Estimates, from a fitted model

ScSi₄SnN₇, ML-estimated ionization energy: 4.95 eV (RT)
Sn₀.₀₄B₀.₉₆, ML-estimated ionization energy: 5.11 eV (RT)